Predictions of a model fitted to DFT for known or invented materials (not simulated directly):

[ML-r²SCAN+rVV10] α-Pt2Si(101)/trigonal CuScS2(11-20) junction (remark: this method failed a lab check): work of separation (WoS) = 1.3 J/m²